# Values estimated by a neural network (not calculations)

When Hf3Zr9Ti4N14 (I4mm) is calculated with ML-r2SCAN meta-GGA, the predicted band gap including spin-orbit coupling is 0.0 eV.

We ran ML-r2SCAN meta-GGA on Ag2Nb3TeSe6 (Amm2) and found that its predicted band gap including spin-orbit coupling is 0.0 eV.